Estimates, from a fitted model

Each compound, then its ML-estimated optical refractive index
H₃I₅Sr₄ is 2.03
Na₂Mg₂Cr₃O₁₂ is 1.90
bromine chloride (BrCl) is 2.08
Si₀.₈Ge₀.₂Br₄ is 1.83
Sr₂K₂S₃O₁₂ is 1.56
CdP₅HO₁₄ is 1.59
Ho2CdB4O10 is 1.80
Sr₃Fe₄Sn₃B₆O₂₄ is 1.91